CrPbO₄ in I4̄m2, no. 119 by ML-r2SCAN+U -> mh* 1.5 m_e
C₁₄H₁₈O₆ in P1̄, no. 2 by ML-r2SCAN+rVV10 -> mh* 7 m_e
K2NaGaCl4 in P2/m by ML-r2SCAN+rVV10 -> mh* 4 m_e
Tl₂FeF₆ in C2/m, no. 12 by ML-r2SCAN+U -> mh* 2.2 m_e